Q: What does ML-r2SCAN meta-GGA give for the Nb12SbGe3(32-51) surface [R-3c, No. 167]?
A: The E_surf is 2.08 J m-2.